amorphous Lu0.43W0.41Si0.16O2.195 by ML-r²SCAN+rVV10 (remark: a learned potential made the glass) => mass per unit volume 6.54 g/cm^3